compound & method & remark & Schottky barrier height for electrons [eV] \\
\hline
TiRe on GaN(0001) & ML-r2SCAN with HSE06 band edges & this method failed a lab check & 0.30 \\
c-BN (110) covered by TiNi & ML-r2SCAN with HSE06 band edges & this method failed a lab check & 3.24 \\
4H-SiC (000$\bar{1}$) covered by IrGe & ML-r2SCAN with HSE06 band edges & this method failed a lab check & 1.34 \\
GaAs (001) covered by Ti$_2$Ga$_3$ & ML-r2SCAN with HSE06 band edges & this method failed a lab check & 0.55 \\